Estimated by a model fitted to DFT

Formula; Space group; System; Theory; Binding energy (positive if they attract) (Lu_Hf(-1) + Y_Hf(-1) → Lu_Hf–Y_Hf(-2)) [eV]
hafnium oxide (HfO2); Pca21, no. 29; yttrium on the hafnium site complexed with lutetium on the hafnium site (Y_Hf–Lu_Hf); estimated HSE06; -0.16